Estimated by a model fitted to DFT

[surrogate r2SCAN] tetragonal ZrSiO4 in I4_1/amd, No. 141, O-vacancy-assisted migration of O-site I, zircon-type, q=+3: migration barrier = 2.99 eV
[ML-predicted r2SCAN] cubic SiC in F-43m, No. 216, interstitial vanadium diffusion, 3C, q=+3: migration barrier = 2.83 eV
[surrogate HSE06] GaP, interstitial O (O_i) diffusion, q=-2: migration barrier = 1.79 eV
[ML-predicted HSE06] AlN in P63mc, Ru migration by the interstitial mechanism, wurtzite, charge +3: migration barrier = 2.63 eV
[ML-predicted HSE06] trigonal SiO2 in P3_221, No. 154, interstitial F (F_i) diffusion, α-quartz, q=+1: migration barrier = 1.58 eV
[ML-predicted HSE06] trigonal La2O3 in P-3m1, No. 164, interstitial C (C_i) diffusion, hexagonal, q=+2: migration barrier = 1.41 eV
[ML-r2SCAN] ZnS in F-43m, Mo migration by the vacancy mechanism, zinc-blende, on Zn's site, paired with a vacancy of Zn, charge -1: migration barrier = 1.75 eV
[ML-HSE06] hexagonal WS2 in P6_3/mmc, No. 194, interstitial vanadium diffusion, bulk 2H, q=+1: migration barrier = 1.11 eV
[estimated r2SCAN] tetragonal TiO2 in P4_2/mnm, No. 136, interstitial I (I_i) diffusion, rutile, q=+1: migration barrier = 1.14 eV
[surrogate r2SCAN] orthorhombic NiSi in Pnma, No. 62, Si-vacancy-assisted migration of Si-site Ga, orthorhombic: migration barrier = 1.67 eV
[estimated r2SCAN] orthorhombic TiSi2 in Fddd, No. 70, Si-vacancy-assisted migration of Si-site Mn, C54: migration barrier = 1.23 eV
[ML-r2SCAN] cubic Cu2O in Pn-3m, No. 224, interstitial F (F_i) diffusion, cuprite, q=+1: migration barrier = 0.78 eV
[ML-predicted r2SCAN] rhombohedral LiTaO3 in R3c, No. 161, interstitial Ge (Ge_i) diffusion, rhombohedral, q=+2: migration barrier = 1.53 eV
[ML-predicted HSE06] MgO, O-vacancy-assisted migration of O-site Cl, q=+1: migration barrier = 4.67 eV
[ML-predicted HSE06] AlAs, interstitial Ru (Ru_i) diffusion, q=+4: migration barrier = 1.92 eV
[estimated r2SCAN] tetragonal ZrO2 in P4_2/nmc, No. 137, interstitial Te (Te_i) diffusion, tetragonal, q=+2: migration barrier = 1.57 eV